Estimates, from a fitted model

# ML-estimated band gap [eV]; ML-estimated high-frequency dielectric constant; ML-estimated formation energy [eV/atom]; ML-estimated isotropic shear modulus [GPa]
Gd₆N₃ClO₄: 3.1 5.1 -2.9 56
Cs₂Hg₂.₉Zn₀.₁Se₄: 2.0 5.8 -0.72 10.0
rhombohedral Ge₀.₇₅Sn₀.₂₅Sb₆Te₁₀ (space group #166): 0.35 47.0 -0.15 18.4
BaTe₀.₄Se₀.₆: 3.2 5.00 -2.2 21.1
TaAg₃S₄: 2.6 4.76 -0.54 10.2
BaZr₀.₁₉Ti₀.₈₁O₃: 3.3 5.2 -3.5 71
SrMg₂S₃: 4.4 4.69 -2.0 41.8
Ba₂MnRb₂(SeO)₂: 2.2 4.14 -2.0 18.7
Rb2In2TeS3: 2.7 4.57 -1.0 11.4
EuScCuO₃: 2.2 5.3 -2.9 54
CsAl0.15In0.85Si2Se6: 2.5 5.2 -0.8 11.8
Pr2SnS3O2: 2.3 6.1 -2.3 37.1
In₀.₉Ga₀.₁N: 1.1 6.7 -0.14 61
BGaIn2P4: 1.8 9.7 -0.28 47.7
Ag₁₆H₂₂Br₆F₂N₂Sn: 2.5 4.28 -0.24 9.2
NaAlS₂: 4.3 3.83 -1.5 15.2
Ba₂.₉₄Ca₀.₀₆AsN: 1.0 8.8 -1.0 16.9
CaZrO₀.₁₅Se₂.₈₅: 1.4 8.6 -1.9 31.6
AlSe: 2.3 6.3 -1.0 18.1
Sr2.82Ba0.18SiO: 0.8 11.3 -1.5 31.6
Rb3BTe3: 2.4 4.09 -0.8 6.0
In₀.₈₅Cd₀.₁₅P: 1.4 9.3 -0.33 32.0
Ba3Mn0.06Hf0.94Ti2O9: 3.0 5.1 -3.5 99
LiTe2InPb2O8: 3.4 4.51 -1.4 23.9
Cs₁.₄K₀.₆S: 3.2 3.44 -1.3 6.9
Cd₂CoMgS₄: 2.4 5.0 -0.9 20.0
Y₂S₀.₄₅O₂.₅₅: 4.9 4.18 -3.9 72
Ag₀.₁₇₆Cu₀.₇₀₄Ga₀.₈₁₅Ge₀.₁₇S₂: 2.2 6.4 -0.66 32.0
Fe3CrO6: 1.8 6.1 -1.9 79
Na₀.₅Ge₀.₉₅Sn₀.₀₅Pb₁.₇₅S₄: 2.0 7.3 -0.59 16.0
SiBH₆N₃F₄: 7.2 2.13 -1.5 13.5
GaBiMo₂O₉: 2.9 4.64 -1.9 30.7